Calculated results with some random noise added

[approximate HSE06] HfSiO₄ (space group I4₁/amd), oxygen divacancy (Va_O–Va_O): binding energy Eb (Va_O⁻² + Va_O⁻¹ ⇌ (Va_O-Va_O)⁻³, energy released on pairing) = 0.47 eV
[approximate HSE06] baddeleyite (ZrO₂), vacancy-silicon pair (Va_Zr–Si_Zr) (remark: the host may rearrange around Si_Zr–v_Zr(0); the host may rearrange around v_Zr(0); v_Zr can rearrange into a lower defect): binding energy Eb (neutral pair from neutral constituents, energy released on pairing) = 1.05 eV